crystal  symmetry  theory  remark  result
interface of In₀.₂₅Al₀.₇₅As₀.₁₈₇₅P₀.₈₁₂₅ with AlAs₀.₆₂₅Sb₀.₃₇₅ on a (001) ZnSe substrate  -  ML-HSE06+SOC  this method failed a lab check  conduction band offset Ec(AlAs₀.₆₂₅Sb₀.₃₇₅) − Ec(In₀.₂₅Al₀.₇₅As₀.₁₈₇₅P₀.₈₁₂₅) 0.1 eV
Pm-3m BaZrO3(110) on Fd-3m Gd2Ti2O7(110)  -  ML-r²SCAN+rVV10  this method failed a lab check  work of interfacial separation 1.3 J m⁻²
In7Ga7SnO23  C2  ML-r²SCAN  -  orientation-averaged linear expansion coefficient α(300 K) 5 10⁻⁶/K
Nb6GaTe5  P-3m1  ML-r²SCAN+D4  -  estimated energy band gap 0.0 eV
interface of GaAs with In₀.₃₁₂₅Al₀.₆₈₇₅As on a (001) Al₀.₈₇₅Ga₀.₁₂₅Sb substrate  -  ML-HSE06+SOC  this method failed a lab check  conduction band offset Ec(In₀.₃₁₂₅Al₀.₆₈₇₅As) − Ec(GaAs) 0.7 eV
amorphous Zr77C23 oxide  -  ML-r²SCAN+rVV10  a learned potential made the glass  elastic modulus 119 GPa
Pd2As on BeTe(001)  -  ML-r²SCAN  -  interfacial energy γ 0.7 J m⁻²
Y3Mn2Fe20Si18Ge12  R3m  ML-r²SCAN  -  K0 145 GPa